{"compound": "CaRh₂Ga₃", "space_group": "Cmcm, #63", "method": "ML-DFT (r2SCAN)", "unscreened plasma energy of free electrons [eV]": 3.9}
{"compound": "CsBe₂VF₈", "space_group": "R3̄, #148", "method": "ML-r2SCAN+U and HSE06", "elastic constant (C11) [GPa]": 53}